Machine-learning estimates, not calculations

Compound	Theory	Remark	Ideal work of separation (W_sep) [J/m²]
Bi(0001)/TiAl-ended Ti₃AlC(111) interface	ML-estimated r2SCAN+rVV10	this method has passed no lab check, and failed one on pairs that react	1.45